Surrogate-model predictions

F-43m TmNiSb(110) on Fd-3m C(111) / estimated r2SCAN+rVV10 / work of separation per unit area 3.15 J/m2
PtSe$_{2}$ (0001) deposited on ZrB$_{2}$ (10-11) / estimated r2SCAN+rVV10 / work of separation per unit area 1.19 J/m2
Pbcn Rh2O3(100) on P21/m HfS3(001) / estimated r2SCAN+rVV10 / work of separation per unit area 1.11 J/m2
Ti (10-10) deposited on Zr$_{2}$Se (010) / estimated r2SCAN+rVV10 / work of separation per unit area 3.33 J/m2
Pm-3m LaPb3(110) on I4/mcm Zr2Si(211) / estimated r2SCAN+rVV10 / work of separation per unit area 2.03 J/m2
YB$_{12}$ (110) deposited on InSb (110) / estimated r2SCAN+rVV10 (remark: this method failed a lab check: work of separation) / work of separation per unit area 1.4 J/m2
V (110) in contact with ThO$_{2}$ (110) (fluorite structure) / estimated r2SCAN+rVV10 (remark: this method failed a lab check: a work of adhesion's change between two substrates) / interface separation energy 1.69 J/m2
WC (10-10) deposited on Y$_{3}$Ge$_{5}$ (011) / estimated r2SCAN+rVV10 / work of separation per unit area 2.66 J/m2
CuAl$_{2}$ (110) deposited on LaOF (101) / estimated r2SCAN+rVV10 (remark: this method failed a lab check: work of separation) / work of separation per unit area 1.23 J/m2
Pnma Bi2S3(100) on R-3m NaLuS2(10-14) / estimated r2SCAN+rVV10 / work of separation per unit area 0.44 J/m2
CuTe (001) deposited on NiAs (10-10) / estimated r2SCAN+rVV10 / work of separation per unit area 0.38 J/m2
Bi$_{4}$O$_{7}$ (010) deposited on RbLuS$_{2}$ (0001) / estimated r2SCAN+rVV10 / work of separation per unit area 1.19 J/m2
La (001) in contact with Zr-terminated SrZrO$_{3}$ (101) (orthorhombic perovskite structure) / estimated r2SCAN+rVV10 (remark: this method failed a lab check: a work of adhesion's change between two substrates) / interface separation energy 1.68 J/m2
Tl (10-11) deposited on Nb$_{2}$Se$_{3}$ (10-1) / estimated r2SCAN+rVV10 / work of separation per unit area 0.65 J/m2
Ag$_{3}$Sn (100) deposited on CaZrO$_{3}$ (001) / estimated r2SCAN+rVV10 (remark: this method failed a lab check: work of separation) / work of separation per unit area 0.7 J/m2
Pt (001) in contact with B-terminated AlB$_{2}$ (0001) (aluminium diboride structure) / estimated r2SCAN+rVV10 (remark: this method has passed no lab check, and failed one on pairs that react) / interface separation energy 3.76 J/m2